Compound; Space group; Case; Method; Migration energy [eV]
Fr3IrH6; Fm-3m; H migration by the interstitial mechanism, path: the easiest; ML-r2SCAN+rVV10 on a learned potential's paths; 0.5
WOs2AlC2; P63/mmc; Al migration by the vacancy mechanism, path: the easiest; ML-r2SCAN on a learned potential's paths; 1.0
Sn2Sc4Zr2Ge5; No. 148; vacancy-mediated scandium self-diffusion, path: the easiest; ML-r2SCAN on a learned potential's paths; 1.8
KPuS2O8; No. 2; vacancy-mediated oxygen self-diffusion, ion charge: -2, path: the easiest; ML-r2SCAN+U on a learned potential's paths; 0.7
In2Ca3O6; No. 139; interstitial calcium (Ca_i) diffusion, ion charge: 2, path: the easiest; ML-r2SCAN on a learned potential's paths; 0.5
Ag2U; No. 191; vacancy-mediated silver self-diffusion, path: the easiest; ML-r2SCAN on a learned potential's paths; 0.6
CaO; No. 225; vacancy-mediated calcium self-diffusion, ion charge: 2, path: the easiest; ML-r2SCAN+rVV10 on a learned potential's paths; 2.0
In2MgTe4; No. 82; vacancy-mediated magnesium self-diffusion, ion charge: 2, path: the easiest; ML-r2SCAN+rVV10 on a learned potential's paths; 1.1